ML-r2SCAN+rVV10 gives NiAl(110) on KMgF3(110) (cubic perovskite structure) (remark: this method failed a lab check) a work of interfacial separation per unit area of 0.61 J m-2.
ML-r2SCAN+rVV10 gives W(110) on MoB2(10−14) (rhombohedral MoB2 structure) (remark: this method failed a lab check) a work of interfacial separation per unit area of 4.76 J m-2.
ML-r2SCAN+rVV10 gives NiAl(110) deposited on Mo-ended tungsten carbide-type MoC(0001) (remark: this method failed a lab check) a work of interfacial separation per unit area of 4.08 J m-2.
ML-r2SCAN+rVV10 predicts that V(110) deposited on B-type pentoxide-type Nb$_{2}$O$_{5}$(110) (remark: this method failed a lab check) has a work of interfacial separation per unit area of 3.12 J m-2.
ML-r2SCAN+rVV10 gives Tl(0001) deposited on rock salt-type MgO(001) (remark: this method failed a lab check) a work of interfacial separation per unit area of 0.45 J m-2.
ML-r2SCAN+rVV10 gives NiAl(110) deposited on anti-anatase-type Mo$_{2}$N(100) (remark: this method failed a lab check) a work of interfacial separation per unit area of 3.09 J m-2.
ML-r2SCAN+rVV10 gives Os(0001) deposited on rock salt-type NbC(110) (remark: this method failed a lab check) a work of interfacial separation per unit area of 5.06 J m-2.
ML-r2SCAN+rVV10 predicts that Ta(110) deposited on Mo-ended CuAl2-type Mo$_{2}$B(001) (remark: this method failed a lab check) has a work of interfacial separation per unit area of 5.45 J m-2.